non-crystalline Sn–Ge–Zn–O (25.2 at.% Sn, 4.9 at.% Ge, 4.9 at.% Zn and 65 at.% O) by ML-r²SCAN (remark: a learned potential made the glass) → ε<sub>s</sub> 14.0